Rough figures, taken from calculations and perturbed at random.

Going by approximate r2SCAN meta-GGA, the energy of segregation from the silicon interior to the interface for Sn replacing Ge or Si at the interface between Ge and the Si(110) substrate (impurity sheet density 1.59×10¹⁴ cm⁻²) should be 0.00 eV.
In the case of silicon contacted by amorphous Ti0.50Si0.50 (sample 3) with In in place of Si at site 2 of plane 4 (4 neighboring Si atoms), the shift in the Schottky barrier for electrons from approximate r²SCAN (VASP, relaxed) is about 0.62 eV.
The approximate r2SCAN meta-GGA prediction for the highest saddle-point energy for solute jumps of migration of the Ti(Cd)–V(Cd) pair in CdTe (F-43m, zinc-blende, q = 0) is about 1.67 eV.
The approximate HSE06 hybrid DFT prediction for the (0/1-) charge transition level below the CBM of the vacancy–H complex (V(Si)–H(i)) in zinc-blende Si0.5Ge0.5 (atomically ordered alloy) is 0.7 eV.
Property: dopant segregation energy referenced to the bulk; system: the Sb dopant occupying Si site 1 in layer 3 of an amorphous Ti0.50(Si,Ge)0.50 contact to Si0.5Ge0.5 (2 Ge and 2 Si nearest neighbors, sample 2); approximate r²SCAN (VASP, relaxed, spin orbit: False) value: -0.40 eV.
The short answer is that the approximate r²SCAN with HSE06 band edges p-type Schottky barrier for W5Si3 on AlSb(110) (remark: this method failed its lab check) is 1.44 eV.
Approximate HSE06 hybrid DFT puts the impurity segregation energy (interface minus bulk Al0.5Ga0.5As) for P in place of As at the interface of Al0.5Ga0.5As on GaAs(001) (1.56×10¹⁴ per cm²) at about 0.03 eV.
The Gibbs free energy of grain boundary segregation for mercury in ruthenium at 600 K, according to approximate r2SCAN meta-GGA, is -1.09 eV.
Turning to Na migration by the vacancy mechanism in CdTe (F-43m, zinc-blende, on Cd's site, paired with a vacancy of Cd, charge -3) (remark: The guest and the vacancy have formal charges of one sign, so they may repel, and be kept together only by the definition; In r2SCAN a form with the empty site further from the guest, or the host further rearranged, lies up to 0.2 eV below the lowest compact form), the approximate HSE06 hybrid DFT 3D migration barrier amounts to 1.1 eV.
Approximate r²SCAN with HSE06 band edges predicts the p-type Schottky barrier for AuGa2/4H-SiC (0001) (remark: this method failed its lab check) to be about 1.60 eV.
The approximate r²SCAN+rVV10 with HSE06 band edges result for the band offset CBM(top layer) − CBM(bottom layer) of Mo0.5W0.5S2 on ZrSeS is 0.53 eV.
The approximate HSE06 hybrid DFT data give the migration energy along [0 0 1] for Na interstitial migration in GaN (P63mc, wurtzite, q = +1) as 2.4 eV.
At the approximate dielectric-dependent hybrid with spin–orbit coupling level, the band offset VBM(first layer) − VBM(second layer) for the La0.5Bi0.5Sc0.5Y0.5O3/BiScO3 interface on a (001) La0.5Bi0.5Sc0.5Y0.5O3 substrate is about 0.0 eV.
Note that the approximate r2SCAN meta-GGA ΔE_seg (deepest site) for technetium in tantalum at 600 K is about -0.15 eV.
With exchange and correlation described by approximate HSE06 hybrid DFT, the binding energy (neutral defects, positive if bound) for the Mg–H complex (Mg(Al)–H(i)) in sapphire (Al2O3) is 6.86 eV.
Density functional theory with approximate r2SCAN meta-GGA puts the lowest energy found relative to the nearest-neighbour configuration for defects 3.79 Å apart in charge state +2 for Al on Zn's site next to Cl on O's site in wurtzite ZnO (P63mc) at -0.74 eV.
